Estimates, from a fitted model

For each compound: ML-estimated band gap [electron-volts]; ML-estimated elastic modulus E [GPa]; ML-estimated bulk modulus [GPa]; ML-estimated formation enthalpy [eV/atom]; ML-estimated volume per atom [Å³]
Rb2Zn0.8Mg0.2Ge2S6 3.0 32.5 22.5 -0.97 26.4
CaYAgTe2.88O0.12 1.5 53 41.8 -1.35 28.7
Al0.71Ga1.29O3 5.8 280 203 -2.70 9.73
Yb0.6Cr1.4HgSe4 0.61 61 69 -0.82 23.1
Hf0.99Fe0.01S2 2.0 65 38.1 -1.76 22.2
ZnFe2Se3 1.1 56 44.3 -0.51 21.4
V0.2Sn0.8Te (Fm-3m, #225) 0.14 55 38.7 -0.29 29.4
Sr4TeO7 4.0 136 110 -2.73 14.85
Al2S2.92Te0.08 3.6 88 66 -1.34 19.36
Ta7Cl3O19 3.6 141 119 -2.63 14.50
Sn2SbSe0.41S1.59I3 1.6 25.1 20.4 -0.40 33.1
AgRb3As4S8 2.1 22.9 16.6 -0.62 27.5
NiRbB3O6 3.8 82 55 -2.37 12.20
GaSiAgS4 3.4 57 45.2 -0.76 21.4
CuLu0.8Fe0.2O2 2.8 119 145 -2.38 13.40
FeLiW1.9Mo0.1O8 2.2 145 121 -2.14 11.12
SrScAgS3 2.3 85 64 -1.76 21.2
La2SrO4 (Pnma, #62) 5.0 123 91 -3.53 16.68
NiS1.2Se0.8 (Pa-3, #205) 0.28 128 85 -0.41 16.35
CrZnGe4O10 3.4 161 150 -2.00 11.60
SnBSbP4Se14 1.7 23.8 19.8 -0.22 27.3
CdMg4Y6S14 3.1 70 69 -2.03 23.4
Co3Sn1.16In0.84S2 0.32 154 109 -0.40 15.73
CoLa3F11 4.6 91 78 -3.93 13.85
Li2P3Fe3S10 1.7 45.2 33.0 -0.69 19.64
As0.17P0.83 (Cmce) 0.18 53 29.4 -0.03 19.80
CsTl0.891K0.009Cl3 (Fm-3m) 2.5 19.8 18.1 -1.54 33.3
Ag0.94Na0.06Cl 3.2 20.1 40.4 -0.71 21.8
Ta4Te9OCl4 0.54 42.0 35.7 -0.78 27.3
silver tetrabromoaluminate (P-42c, #112) 4.5 14.6 12.4 -1.12 31.6
EuCsGeS4 1.8 31.5 24.9 -1.40 27.7
Cs1.29Sr0.998Ce0.001PO3.711 6.8 61 51 -2.89 17.61